Estimates for ideal, clean interfaces

[ML-estimated r2SCAN+rVV10] Ti3SiC2(0001) on top of YH2(111): W_sep = 2.4 J/m2
[ML-estimated r2SCAN+rVV10] CrB4(100) on top of BaI2(101) (remark: this method failed a lab check: work of separation): W_sep = 1.3 J/m2